Surrogate-model predictions

Crystal & Space group & System & Method & Result \\
\hline
monoclinic HfO2 & - & Ba_Hf-Sr_Hf complex & estimated HSE06 & reaction energy gain for Ba_Hf(-2) + Sr_Hf(-2) → Ba_Hf–Sr_Hf(-4) -0.38 eV \\
wurtzite ZnO & P63mc & Re-on-Zn substitution and F on the O sublattice on neighbouring sites & ML-HSE06 & binding energy (positive if they attract) (F_O(+1) + Re_Zn(+2) → F_O–Re_Zn(+3)) -1.28 eV \\